Learned estimates of DFT results for materials that may not exist

formula  space group  method  result
C2HfN4  Pbcn, orthorhombic  ML-r²SCAN shifted to the HSE06 gap  c-axis refractive index at 589 nm 2.10
Hf2Pt2Sr  I4/mmm, tetragonal  ML-r2SCAN meta-GGA  second-order elastic constant C12 85 GPa
Zn2CaGaO4  P2/m  ML-r2SCAN meta-GGA  Fermi-level density of states 0.069 per eV per atom
B24ScSr3  Cmmm, orthorhombic  ML-r2SCAN meta-GGA  second-order elastic constant C12 19 GPa